Learned estimates of DFT results for materials that may not exist (not calculations).

SiScOxNy glass (Si:Sc = 96:4, O:N = 55:45) / ML-r²SCAN+rVV10 (remark: a learned potential made the glass) / tensile modulus 151 GPa
Hf₀.₆₆N₀.₃₄ glass / ML-DFT (r2SCAN) (remark: a learned potential made the glass; the modulus is about 15% above a fully relaxed glass's) / tensile modulus 176 GPa
Ti₀.₅₁Ge₀.₂₂Nb₀.₂₁Ta₀.₀₆O₂.₁₃₅ glass / ML-r²SCAN+rVV10 (remark: a learned potential made the glass) / tensile modulus 90 GPa
Hf₀.₉₁Nb₀.₀₉O₂.₀₄₅ glass / ML-r²SCAN+rVV10 (remark: a learned potential made the glass) / tensile modulus 146 GPa
Sn₀.₅₃Si₀.₂₄B₀.₂₃ glass / ML-r²SCAN+rVV10 (remark: a learned potential made the glass) / tensile modulus 65 GPa
Zn₀.₈₉Sn₀.₁₁O₁.₁₁ glass / ML-r²SCAN+rVV10 (remark: a learned potential made the glass) / tensile modulus 97 GPa
amorphous Sb50S34Se16 / ML-r²SCAN+rVV10 (remark: a learned potential made the glass) / tensile modulus 22 GPa
Fe₀.₇₅Bi₀.₁₃Co₀.₁₂ glass / ML-DFT (r2SCAN) (remark: a learned potential made the glass; the modulus is about 15% above a fully relaxed glass's) / tensile modulus 102 GPa
Al₀.₉₂B₀.₀₈O₁.₅ glass / ML-r²SCAN+rVV10 (remark: a learned potential made the glass) / tensile modulus 157 GPa
HfScAlOxNy glass (Hf:Sc:Al = 70:26:4, O:N = 50:50) / ML-r²SCAN+rVV10 (remark: a learned potential made the glass) / tensile modulus 159 GPa
ZrHfOxNy glass (Zr:Hf = 90:10, O:N = 85:15) / ML-r²SCAN+rVV10 (remark: a learned potential made the glass) / tensile modulus 146 GPa
As₀.₀₅Se₀.₀₅S₀.₉ glass / ML-r²SCAN+rVV10 (remark: a learned potential made the glass) / tensile modulus 11 GPa
amorphous Zn60Zr22W18 oxide / ML-r²SCAN+rVV10 (remark: a learned potential made the glass) / tensile modulus 84 GPa
LaSnOxNy glass (La:Sn = 57:43, O:N = 50:50) / ML-r²SCAN+rVV10 (remark: a learned potential made the glass) / tensile modulus 80 GPa
Zr₀.₃₆Ge₀.₃₃Mg₀.₂₄Al₀.₀₇O₁.₇₂₅ glass / ML-r²SCAN+rVV10 (remark: a learned potential made the glass) / tensile modulus 112 GPa
W₀.₈Ba₀.₂O₂.₆ glass / ML-r²SCAN+rVV10 (remark: a learned potential made the glass) / tensile modulus 34 GPa
Al₀.₃₄La₀.₁₁Te₀.₄₃S₀.₁₂ glass / ML-r²SCAN+rVV10 (remark: a learned potential made the glass) / tensile modulus 37 GPa
B₀.₄₅Te₀.₃₆Ga₀.₁₉O₁.₆₈ glass / ML-r²SCAN+rVV10 (remark: a learned potential made the glass) / tensile modulus 47 GPa
amorphous In81Zn17Ga2 oxide / ML-r²SCAN+rVV10 (remark: a learned potential made the glass) / tensile modulus 107 GPa
amorphous Y54Te41Al5 oxynitride with 19% N / ML-r²SCAN+rVV10 (remark: a learned potential made the glass) / tensile modulus 78 GPa
B₀.₇₃Si₀.₂₂Ge₀.₀₅O₁.₆₃₅ glass / ML-r²SCAN+rVV10 (remark: a learned potential made the glass) / tensile modulus 31 GPa
Ge₀.₇₂Ta₀.₂₈O₂.₁₄ glass / ML-r²SCAN+rVV10 (remark: a learned potential made the glass) / tensile modulus 60 GPa
SiNbOxNy glass (Si:Nb = 81:19, O:N = 65:35) / ML-r²SCAN+rVV10 (remark: a learned potential made the glass) / tensile modulus 118 GPa
amorphous W92Zr8 oxide / ML-r²SCAN+rVV10 (remark: a learned potential made the glass) / tensile modulus 40 GPa